Values estimated by a neural network for possibly hypothetical materials

Within ML-r2SCAN+rVV10, monoclinic Cs2Sn2As3 (C2/m) is found to have a V/N of 34.8 Å³/atom.
Within ML-r²SCAN, tetragonal TiRh4In3 (P-4m2) is found to have a longitudinal sound velocity v_L of 4.99 km/s.